These calculated values have been blurred a little, so none is exact.

We consider In0.0625Ga0.9375N/Al0.5625Ga0.4375N on GaN(0001) (remark: this method failed a lab check: barrier for holes), for which the approximate HSE06 + SOC valence-band edge of the first layer above that of the second layer is about 0.55 eV.
Our approximate HSE estimate of the binding energy of the complex (neutral defects, isolated defects minus complex) for the Vac(O)–Mg(Ti) pair in anatase titanium(IV) oxide is about 5.66 eV.
The approximate HSE prediction for the barrier to migration in the [0 0 1] direction of interstitial Ga (Ga(i)) diffusion in α-quartz germanium(IV) oxide (P3_121, No. 152, +3 charge state) is about 0.26 eV.
Approximate r²SCAN (+1/+2) CTL above the VBM for the N(i)–Sb(Si) pair in elemental silicon-I: about 0.47 eV.
Method: approximate HSE; property: shift in band alignment of Si0.75Ge0.25 with respect to silicon; structure: C in place of Ge or Si at the interface of Si0.75Ge0.25 on Si(001) (1.69×10¹⁴ per cm²) (remark: the alloy is an ordered stand-in); value: about 0.02 eV.
If approximate HSE is used for Mg in place of Al or Ga at the interface of AlAs on GaAs(001) (1.56×10¹⁴ per cm²), the resulting segregation energy E_seg from the AlAs interior is about -0.11 eV.
Density functional theory with approximate r²SCAN puts the binding energy of the complex ((Al(Si)–H(i))^0 from Al(Si)^-1 + H(i)^+1, isolated defects minus complex) for Al on Si's site next to interstitial H in ZrSiO4 (I41/amd) at 0.6 eV.
Evaluating the (+1/+3) CTL above the VBM for the P(Si)–C(O) pair in alpha-quartz silicon(IV) oxide (remark: the host may rearrange around C_O–P_Si(+3); C_O–P_Si(+3) may not be converged) with approximate HSE gives 1.05 eV.
For the metastable (-1/0) CTL below the CBM for the Hf(La)–Al(La) pair in hexagonal lanthanum sesquioxide, the approximate HSE value is about 0.32 eV.
